Machine-learning estimates, not calculations

With ML-HSE06, we obtain for Ga replacing Si paired with Sr replacing Si in α-quartz SiO$_{2}$ (remark: shallow levels aren't counted) a transition level above valence band (+2/+1) of 0.14 eV.

With ML-estimated HSE06, we obtain for B replacing C paired with Pd replacing Si in 4H-SiC (remark: shallow levels aren't counted) a transition level above valence band (0/-1) of 1.26 eV.